Estimated by a model fitted to DFT

Formula  Theory  Remark  Work of separation [J/m²]
Sn(100)/PbWO4(001) interface  estimated r2SCAN+rVV10  this method failed a lab check: a work of adhesion's change between two substrates  0.39
Pt(001)/VN(110) interface  estimated r2SCAN+rVV10  this method has passed no lab check, and failed one on pairs that react  3.53
P-421m BaTe3(001)/F-43m GaP(100)  estimated r2SCAN+rVV10  -  1.56
Sc(0001) on TiN(001) (rock salt structure)  estimated r2SCAN+rVV10  this method has passed no lab check, and failed one on pairs that react  2.58